## Ti (10$\bar{1}$1)/LiNbO$_2$ (0001) Schottky contact
ML-r²SCAN+rVV10 with HSE06 band edges results
remark: this method failed a lab check
n-type SBH: 2.15 eV

## I41/amd Sn(100) on P63/mmc CaIn2P2(0001)
ML-r²SCAN+rVV10 with HSE06 band edges results
remark: this method failed a lab check
n-type SBH: 1.10 eV

## CoGe (110)/Ba$_2$ZnN$_2$ (101) Schottky contact
ML-r²SCAN+rVV10 with HSE06 band edges results
remark: this method failed a lab check
n-type SBH: 0.32 eV

## Fm-3m Al(100) on Pnma YF3(010)
ML-r²SCAN+rVV10 with HSE06 band edges results
remark: this method failed a lab check
n-type SBH: 3.14 eV

## P4/mcc NbTe4(100) on R3m InSe(0001), fit 2
ML-r²SCAN+rVV10 with HSE06 band edges results
remark: this method failed a lab check
n-type SBH: 0.28 eV

## Im-3m Na(111) on P21/m ZrSe3(001)
ML-r²SCAN+rVV10 with HSE06 band edges results
remark: this method failed a lab check
n-type SBH: 0.15 eV

## TiSb$_2$ (101)/BaO$_2$ (110) Schottky contact
ML-r²SCAN+rVV10 with HSE06 band edges results
remark: this method failed a lab check
n-type SBH: 1.13 eV

## P63/mmc Co(0001) on Fm-3m K2O(111)
ML-r²SCAN+rVV10 with HSE06 band edges results
remark: this method failed a lab check
n-type SBH: 2.52 eV